Estimated by a model fitted to DFT

At the surrogate r²SCAN+rVV10 level, Cu(111) on ZnF2(100) (rutile structure) (remark: this method has passed no lab check, and failed one on pairs that react) shows a work of separation of 0.47 J/m^2.

At the surrogate r²SCAN+rVV10 level, PrH2(111) on Ti2AlC(0001) shows a work of separation of 2.32 J/m^2.

At the surrogate r²SCAN+rVV10 level, ZrMo2(100) on SrMg2As2(0001) (remark: this method failed a lab check: work of separation) shows a work of separation of 2.09 J/m^2.

According to surrogate r²SCAN+rVV10, Cr3Si(100) on RuO2(110) has a work of separation of 4.28 J/m^2.

According to surrogate r²SCAN+rVV10, Pd(111)/B-terminated ScB2(11−21) (aluminium diboride structure) (remark: this method has passed no lab check, and failed one on pairs that react) has a work of separation of 4.6 J/m^2.

At the surrogate r²SCAN+rVV10 level, SnO(001) on HgF2(110) shows a work of separation of 1.15 J/m^2.

According to surrogate r²SCAN+rVV10, Ti2GaC(0001) on MgPSe3(0001) (remark: this method failed a lab check: work of separation) has a work of separation of 3.33 J/m^2.

According to surrogate r²SCAN+rVV10, ErAs(100) on HoHg(100) has a work of separation of 2 J/m^2.

At the surrogate r²SCAN+rVV10 level, TiAl3(112) on Si2N2O(100) (remark: this method failed a lab check: work of separation) shows a work of separation of 2.92 J/m^2.

According to surrogate r²SCAN+rVV10, AuZn(100) on orthorhombic perovskite BaTiO3(100) (remark: this method failed a lab check: work of separation) has a work of separation of 1.33 J/m^2.

According to surrogate r²SCAN+rVV10, LuIr2(100) on LaSF(001) (remark: this method failed a lab check: work of separation) has a work of separation of 1.64 J/m^2.

According to surrogate r²SCAN+rVV10, V(110) on InN(11-20) (remark: this method failed a lab check: work of separation) has a work of separation of 4.26 J/m^2.